Ti2VCu5 (Ibam) by ML-r²SCAN → volume 13 Å3/atom
C₈H₁₄Br₂N₂O₂Pd (P1̄) by ML-r²SCAN+rVV10 → volume 10 Å3/atom
Y5 Zn6 Zr3 (Pmmn) by ML-r²SCAN → volume 22 Å3/atom
Cr4 Cu3 Se8 (Imm2) by ML-r²SCAN → volume 20 Å3/atom